Wherever a method is named below, the value is a machine-learned estimate of what it would give, not a calculation or measurement. Some random noise has been added.

The estimated HSE06 number for the neutral-interstitial binding energy of the complex formed when an extra Mn atom between lattice sites joins a monovacancy with two In substituted in its first shell in Si (Fd-3m) is about 2.3 eV.
For the relaxed work of separation for an overlayer of Al(001) on Al-ended aluminium diboride-type AlB2(0001) with F at an areal density of 6.4 nm^-2 at the buried interface (remark: this method has passed no lab check, and failed one on pairs that react), the estimated r2SCAN+rVV10 value is about 1.0 J/m2.
The estimated r2SCAN+rVV10 value of the relaxed separation energy per unit area for W(110) on SrO-ended SrTiO3(001) (cubic perovskite structure) with N at 3/4 monolayer coverage trapped beneath the film (remark: this method failed a lab check: a work of adhesion's change between two substrates) is 1.5 J/m².
The estimated HSE06 data give the association energy (energy released on pairing, with all species neutral) for one Zn atom in place of a host Si atom in the first coordination shell of one Zn atom in place of a host Si atom in SiGe, ordered as zinc blende (the real alloy is random) as 0.7 eV.
Entry for an interface between YSe and SiGe(001) containing Sn at a site normally held by Si (remark: an idealized interface): estimated r2SCAN segregation energy (energy change on moving the dopant from inside the semiconductor to its most stable interface site) = -0.1 eV.
With the estimated r2SCAN functional, the dopant segregation energy (positive if the dopant prefers the semiconductor interior to every interface site) for an interface between YH2 and Si(001) containing one In atom in place of a host Si atom (remark: an idealized interface) works out to -0.9 eV.
The entry for Hf0.5Zr0.5O2 in hafnia's polar orthorhombic form, with Hf and Zr in alternate (001) planes containing La on the Zr sublattice and Na at a site normally held by Hf as nearest neighbours records the estimated HSE06 binding energy (separated minus paired, all defects neutral) as -0.6 eV.
With exchange and correlation described by estimated HSE06, the binding energy (energy released when two neutral defects form a neutral pair) for monolayer MoS2 containing the N-on-S substitution and an extra Ti atom on the monolayer as nearest neighbours is 2.9 eV.
In estimated r2SCAN, the dopant segregation energy (positive if the dopant prefers the semiconductor interior to every interface site) associated with the Zn_Ge substitutional defect at the buried interface of Pd2Si-covered Ge(111) (remark: an idealized interface) is about -0.85 eV.
Using estimated HSE06, we find that the pair binding strength (energy by which the neutral pair lies below its separate neutral constituents) for a defect pair in SrTiO3 (I4/mcm) with Br at a site normally held by O next to an extra F atom between lattice sites is 2.76 eV.
The short answer is that the estimated HSE06 binding energy (drop in energy from two distant neutral defects to one neutral pair) for cuprite Cu2O with one S atom in place of a host O atom sitting right next to a single In atom replacing Cu is about -0.2 eV.
The short answer is that the estimated HSE06 neutral binding energy (referenced to the two isolated neutral defects, positive if pairing is favoured) for the nearest-neighbour pair of a single Mo vacancy and Fe occupying one Mo site in monolayer MoS2 is about 0.89 eV.
The estimated HSE06 number for the interstitial detachment energy (cost of moving the added interstitial far from the cluster, all species neutral) of a single Fe interstitial added to a single C2V defect in germanium is 4.0 eV.
With the estimated r2SCAN functional, the interfacial dopant segregation energy for an interstitial Cu atom where Sn meets Si(110) (remark: an idealized interface) works out to -1.3 eV.
For the In_Ge substitutional defect where VB meets Ge(001) (remark: an idealized interface), we find the estimated r2SCAN segregation energy (final minus initial energy as the dopant leaves the semiconductor interior for the best interface site) to be -0.6 eV.
